Machine-learning estimates, not calculations

With ML-r2SCAN+rVV10, we obtain for NdTe(100) (Fm-3m) grown on Al(111) (Fm-3m) a work of separation of 1.2 J/m².

With ML-r2SCAN+rVV10, we obtain for Ba2OTe(001) (P4/nmm) grown on Sr4As2O(001) (I4/mmm) a work of separation of 0.8 J/m².